Estimates for ideal, clean interfaces

When the Ca(001)/ZrO₂(1̄11) (baddeleyite structure) interface is calculated with ML-r²SCAN+rVV10 (remark: this method failed a lab check: a work of adhesion's change between two substrates), the interfacial work of separation is 1.31 J/m2. When I4/mcm CuAl2(101) on P4/mmm PdHg(101) is calculated with ML-r²SCAN+rVV10, the interfacial work of separation is 2.47 J/m2. We ran ML-r²SCAN+rVV10 on Pm-3m NdZn(100) on P42/mnm MoO2(100) and found that its interfacial work of separation is 2.89 J/m2. When SiTe₂(0001) (P3̄m1) covered by Mg(0001) (P6₃/mmc) is calculated with ML-r²SCAN+rVV10, the interfacial work of separation is 1.08 J/m2. We ran ML-r²SCAN+rVV10 on LaCuO₃(011̄2) (R3̄c) covered by MgAu(111) (Pm3̄m) and found that its interfacial work of separation is 4.6 J/m2. When AlP(111)B (F4̄3m) covered by KErTe₂(0001) (R3̄m) is calculated with ML-r²SCAN+rVV10, the interfacial work of separation is 0.29 J/m2. When VTc(100) (Pm3̄m) covered by TaN(101̄1) (P6̄2m) is calculated with ML-r²SCAN+rVV10, the interfacial work of separation is 4.78 J/m2. When TaP(103) (I4₁md) covered by Ni₃Sn₄(100) (C2/m) is calculated with ML-r²SCAN+rVV10, the interfacial work of separation is 2.51 J/m2.